Approximate values from a learned model for possibly hypothetical materials

We ran ML-r2SCAN+rVV10 with HSE06 band edges on a F-on-O substitution in praseodymium oxybromide (P4/nmm) (growth conditions giving the lowest defect formation energy) (remark: further charges may be stable) and found that its formation energy with Fermi level in mid gap is -1.6 eV.
We ran an ML model of the study of a defect (r2SCAN+rVV10, against HSE06's band edges) on a Ta-on-Hg substitution in mercury selenide (P3<sub>2</sub>21) (remark: further charges may be stable) and found that its defect's formation energy in mid-gap, under the growth that favours it is 1.7 eV.
When a Pd-on-Ti substitution in barium strontium titanium oxide Ba<sub>3</sub>SrTi<sub>4</sub>O<sub>12</sub> (I4mm) is calculated with an ML model of the study of a defect (r2SCAN, against HSE06's band edges, with one trapped carrier's self-interaction removed) (remark: further charges may be stable), the defect's formation energy in mid-gap, under the growth that favours it is 0.5 eV.
We ran ML-r2SCAN with HSE06 band edges on F on O's site in BaY4Si5O17 (P21/m) (in the growth that favours it most) (remark: further charges may be stable) and found that its formation energy with Fermi level in mid gap is 0.2 eV.